Estimated by a model fitted to DFT

Formula	Method	Remark	Result
Fm-3m BaTe(100) deposited on R-3m NaRhO2(10-14)	ML-r²SCAN+rVV10	-	ideal work of separation (W_sep) 0.7 J/m²
P4/mmm TiAlN2(110) [rock salt (100)] on P4/nmm TaMoN(001)	ML-r²SCAN+rVV10	-	ideal work of separation (W_sep) 1.3 J/m²
P63/mcm Ta5N6(0001) deposited on R-3m B6O(10-11)	ML-r²SCAN+rVV10	this method failed a lab check: work of separation	ideal work of separation (W_sep) 3.3 J/m²
C2/m Ga2O3(100) deposited on P63/mmc YCuO2(11-20)	ML-r²SCAN+rVV10	-	ideal work of separation (W_sep) 1 J/m²
Pnma SrSnO3(001) deposited on Pn-3m Cu2O(110)	ML-r²SCAN+rVV10	-	ideal work of separation (W_sep) 1.5 J/m²
P-3m1 PtTe2(0001) deposited on C2/m TaAs2(20-1)	ML-r²SCAN+rVV10	-	ideal work of separation (W_sep) 0.6 J/m²
P4/mmm FePt(001) deposited on Fm-3m PtSn2(111)	ML-r²SCAN+rVV10	-	ideal work of separation (W_sep) 2.4 J/m²
P63/mmc Zn(0001) on Pm-3m ScPt(110)	ML-r²SCAN+rVV10	-	ideal work of separation (W_sep) 2 J/m²
Pnma YF3(010) deposited on Pm-3m Mg3NF3(100)	ML-r²SCAN+rVV10	-	ideal work of separation (W_sep) 0.6 J/m²
Cmc21 Ca3Ti2O7(110) on P63mc GaN(11-20)	ML-r²SCAN+rVV10	-	ideal work of separation (W_sep) 1.9 J/m²
Ce(001) bonded to delafossite-type PdCoO2(01−12)	ML-r²SCAN+rVV10	this method has passed no lab check, and failed one on pairs that react	separation work 3.7 J/m²
Cmcm ScGe(111) deposited on Fd-3m SrPd2(110)	ML-r²SCAN+rVV10	-	ideal work of separation (W_sep) 2.3 J/m²